Estimated by a model fitted to DFT

{"formula": "P63/mmc manganese antimonide (10-10) on P63/mmc zirconium(0001)", "xc": "surrogate r²SCAN+rVV10", "separation work [J/m²]": 2.8}
{"formula": "P63/mmc lithium peroxide (11-20) on Pnma lanthanum chromite (100)", "xc": "surrogate r²SCAN+rVV10", "separation work [J/m²]": 2.08}
{"formula": "Pm-3m FeNi3(100) on Fm-3m rubidium hydride (110)", "xc": "surrogate r²SCAN+rVV10", "remark": "this method failed a lab check: work of separation", "separation work [J/m²]": 1.09}
{"formula": "Pnma titanium monosilicide (110) on Im-3m lithium(110)", "xc": "surrogate r²SCAN+rVV10", "separation work [J/m²]": 1.87}
{"formula": "palladium(001) coating on N-terminated ε-Fe2N-structured ditantalum nitride (0001)", "xc": "surrogate r²SCAN+rVV10", "remark": "this method has passed no lab check, and failed one on pairs that react", "ideal work of separation (W_sep) [J/m²]": 2.66}
{"formula": "platinum(001) coating on rock salt-structured strontium oxide (110)", "xc": "surrogate r²SCAN+rVV10", "remark": "this method failed a lab check: a work of adhesion's change between two substrates", "ideal work of separation (W_sep) [J/m²]": 1.71}
{"formula": "Fm-3m Ni(110) on Pbcn BiVO4(010)", "xc": "surrogate r²SCAN+rVV10", "remark": "this method failed a lab check: work of separation", "separation work [J/m²]": 1.59}
{"formula": "Pnma Ca3SiO(110) on R-3m potassium lutetium sulfide (0001)", "xc": "surrogate r²SCAN+rVV10", "separation work [J/m²]": 0.9}
{"formula": "P63/mmc tantalum disulfide (0001) on Cccm SrGa2Te4(110)", "xc": "surrogate r²SCAN+rVV10", "remark": "this method failed a lab check: work of separation", "separation work [J/m²]": 0.39}
{"formula": "P6/mmm LaGa2(0001) on R-3m PtCoO2(0001)", "xc": "surrogate r²SCAN+rVV10", "separation work [J/m²]": 5.08}
{"formula": "Pna21 zinc silicon nitride (010) on Pmc21 InGaN2(010) [wurtzite (10-10)]", "xc": "surrogate r²SCAN+rVV10", "separation work [J/m²]": 2.14}
{"formula": "Fm-3m hafnium nitride (100) on Cmcm Zr3AlN(001)", "xc": "surrogate r²SCAN+rVV10", "separation work [J/m²]": 2.64}
{"formula": "Pnma ZrPtGe(100) on I4mm BST50(110) [perovskite (100)]", "xc": "surrogate r²SCAN+rVV10", "remark": "this method failed a lab check: work of separation", "separation work [J/m²]": 3.32}
{"formula": "I222 Ag2BaSnS4(001) on Pbca hafnium oxide (001)", "xc": "surrogate r²SCAN+rVV10", "separation work [J/m²]": 0.81}
{"formula": "I4/mmm NbPd3(112) on Fdd2 PtF4(100)", "xc": "surrogate r²SCAN+rVV10", "remark": "this method failed a lab check: work of separation", "separation work [J/m²]": 2.78}
{"formula": "I4/mcm cobalt distannide (110) on F-43m aluminum antimonide (100)", "xc": "surrogate r²SCAN+rVV10", "remark": "this method failed a lab check: work of separation", "separation work [J/m²]": 1.85}
{"formula": "P4/mmm CoPt(001) on P63/mmc scandium monotelluride (10-13)", "xc": "surrogate r²SCAN+rVV10", "separation work [J/m²]": 3.16}
{"formula": "Fm-3m calcium telluride (100) on I41/amd scandium phosphate (110)", "xc": "surrogate r²SCAN+rVV10", "separation work [J/m²]": 0.42}
{"formula": "Cd(0001) on CaSnO3(001) (orthorhombic perovskite structure)", "xc": "surrogate r²SCAN+rVV10", "remark": "this method failed a lab check: a work of adhesion's change between two substrates", "ideal work of separation (W_sep) [J/m²]": 0.81}
{"formula": "P4/mmm FeNi(100) on I41/a calcium molybdate (001)", "xc": "surrogate r²SCAN+rVV10", "remark": "this method failed a lab check: work of separation", "separation work [J/m²]": 1.48}
{"formula": "P-3m1 zirconium diselenide (0001) on F-43m zinc sulfide (111)A", "xc": "surrogate r²SCAN+rVV10", "separation work [J/m²]": 0.3}
{"formula": "F-43m zinc telluride (110) on I41/amd scandium phosphate (100)", "xc": "surrogate r²SCAN+rVV10", "separation work [J/m²]": 0.48}
{"formula": "R-3m Sb(0001) on R-3m Ge4As2Te7(0001)", "xc": "surrogate r²SCAN+rVV10", "remark": "this method failed a lab check: work of separation", "separation work [J/m²]": 0.38}
{"formula": "I41/amd dimolybdenum nitride (101) on I-43m Pd16S7(110)", "xc": "surrogate r²SCAN+rVV10", "separation work [J/m²]": 4.58}